This document contains no calculations or measurements, only machine-learned estimates of what each named method would give. Some random noise has been added.

Checked the ML-predicted HSE06 binding energy (energy released when two neutral defects form a neutral pair) for substitutional Pd on the Al site adjacent to the P-on-O substitution in θ-Al2O3 and got 1.1 eV.
For the Pt(001)/Re-ended ReB2(0001) (rhenium diboride structure) stack with B at an areal density of 13.8 nm^-2 between the layers (remark: this method has passed no lab check, and failed one on pairs that react), the ML-predicted r2SCAN+rVV10 relaxed work of separation is 4.7 J/m2.
We report the ML-predicted HSE06 overall cluster binding energy (all species neutral, positive when more stable than the fully separated parts) for a single Ga4V defect in germanium as 2.4 eV.
The entry for monolayer MoS2 with the Ni adatom sitting right next to one vanadium atom adsorbed on the sheet records the ML-predicted HSE06 pair binding energy (energy of the isolated neutral defects minus that of the neutral pair) as 2.5 eV.
Modelling the Fe(110)/Ni2Si(210) (Co2Si structure) interface after the addition of 1/3 ML of Cr (remark: not checked against measurements) with ML-predicted r2SCAN, one finds that the relaxed interfacial work of separation is 3.67 J/m².
[ML-predicted r2SCAN] The relaxed work of adhesion for Ag(111) on ReB2(11-20) (rhenium diboride structure) with an amount of S equivalent to 1/3 ML between them (remark: not checked against measurements) is 0.5 J/m2.
ML-predicted r2SCAN puts the segregation energy per dopant atom for Be on Si(110) with a substitutional Sn atom at the interface (remark: an idealized interface) at about -0.21 eV.
The short answer is that the ML-predicted HSE06 defect-defect binding energy for the Fe_Si substitutional defect next to a single Co atom replacing Ge in SiGe (F-43m) (remark: all defects neutral) is about 0.81 eV.
The ML-predicted HSE06 binding energy (cost of moving the two defects far apart, all species neutral) for a single Zn atom replacing Al next to substitutional Bi on the O site in α-Al2O3 is 2.00 eV.
System: C substituting for N with Ta occupying one Ga site as its nearest neighbour in GaN (remark: all defects neutral); functional: ML-predicted HSE06; pairwise binding energy: 3.5 eV.
Based on ML-predicted r2SCAN+rVV10, the relaxed work of separation for rutile-type RuO2(100) coated with Pt(001), with 6.0 H atoms per square nanometre at the boundary (remark: this method has passed no lab check, and failed one on pairs that react) is estimated at about 1.7 J/m².
According to ML-predicted r2SCAN+rVV10, the relaxed separation work for the Sr(001)/orthorhombic perovskite-type LaScO3(100) boundary decorated with 2.00 ML of Cl (remark: this method failed a lab check: a work of adhesion's change between two substrates) equals 0.9 J/m2.
